SrZrTe₄ (strontium zirconium telluride) (Cmcm, no. 63), (113)-oriented surface by ML-RPBE → RPBE adsorption energy of H 0.4 eV
La₅NSe₄ (I4/mmm, no. 139), (213)-oriented surface by an ML model of the study of adsorption in HSE06+D4 (starting from r2SCAN's structures) → hydrogen adsorption energy E_ads at the HSE06-D4 level -0.7 eV
intermetallic HfZrIr (Fmmm, no. 69), (131)-oriented surface by ML-RPBE → RPBE adsorption energy of H -0.9 eV
GeMo₂O₈ (P2₁3, no. 198), (100)-oriented surface by ML-DFT (r2SCAN) → r²SCAN adsorption energy of S 0.8 eV
AsLiNpO (P4/nmm, no. 129), (100)-oriented surface by ML-RPBE → RPBE adsorption energy of C 3.7 eV
Hf2PbN (P63/mmc), (0001) surface by ML-RPBE → RPBE adsorption energy of H -1.2 eV
FeRhB₂ (iron rhodium boride) (Pmc2₁, no. 26), (102)-oriented surface by ML-DFT (r2SCAN) → r²SCAN adsorption energy of Cl -1.2 eV
B₈Ge₉Mn₁₅Mo₆ (P6₃/mcm, no. 193), (0001)-oriented surface by ML-RPBE → *COOH adsorption energy ΔE from RPBE -0.9 eV
N₃Sc₄Se₄U₂ (Pmc2₁, no. 26), (010)-oriented surface by ML-RPBE → *OOH adsorption energy ΔE from RPBE 2.1 eV
Ti4InSiN (Fm-3m), (100) surface by ML-DFT (r2SCAN) → r²SCAN adsorption energy of O -2.9 eV
V₄GaSnC₂ (vanadium gallium tin carbide) (P6̄m2, no. 187), (213̄0)-oriented surface by an ML model of the study of adsorption in HSE06+D4 (starting from r2SCAN's structures) → oxygen adsorption energy E_ads at the HSE06-D4 level -1.6 eV
RuIn (C2/m), (100) surface by ML-DFT (r2SCAN) → r²SCAN adsorption energy of N 0.8 eV